compound	theory	remark	electron Schottky barrier [eV]
interface between ZrVSi and aluminum antimonide (001)	ML-r²SCAN with HSE06 band edges	this method failed a lab check	0.98